Task: estimate the ML-r2SCAN meta-GGA result for Ca4LaAg2 (P21/m).
Answer: plasma frequency ω_p 2.0 eV

Task: estimate the ML-r2SCAN meta-GGA result for Mn4VCr2Si3Ge (Ama2, #40).
Answer: plasma frequency ω_p 2.1 eV